Surrogate-model predictions

formula & functional & ideal work of separation [J/m^2] \\
\hline
Pb(111)/WC(10-10) interface & estimated r2SCAN+rVV10 & 1.76 \\